Estimated by a model fitted to DFT

With ML-HSE06, we obtain for the Fe_Ga substitutional defect as a nearest neighbour of a single Be interstitial in zinc-blende GaSb [F-43m] a binding energy (positive if they attract) (Fermi level at the valence band's top) of 0.82 eV.